These calculated values have been blurred a little, so none is exact

[approximate HSE06] zinc-blende GaAs, Zn replacing a Ga atom beside Si replacing an As atom: binding energy with the Fermi level at the conduction band's bottom = -0.42 eV
[approximate HSE06] 4H-SiC, complex of a vacancy on the Si sublattice and the Ti_Si substitutional defect at nearest-neighbour separation (remark: Ti_Si–v_Si can rearrange into a lower defect; v_Si can rearrange into a lower defect): binding energy (positive if they attract) (Ti_Si(0) + v_Si(-3) → Ti_Si–v_Si(-3)) = 0.55 eV
[approximate HSE06] baddeleyite-type HfO2, extra, interstitial O atom beside W on the Hf site (remark: the host may rearrange around W_Hf–O_i(-4); some electrons of W_Hf(-3) may be the host's own): binding energy at E_F = the conduction band's bottom = -0.35 eV